ML-DFT-r2SCAN predicts that an isolated Pt solute atom in cubic Mo (Im-3m) has an E_sol relative to the pure solute element of 0.3 eV.

ML-DFT-r2SCAN gives a dilute P solute in Ca (Im-3m) an E_sol relative to the pure solute element of -1.9 eV.

ML-DFT-r2SCAN gives a dilute Si solute in Nd (P63/mmc) an E_sol relative to the pure solute element of -1.0 eV.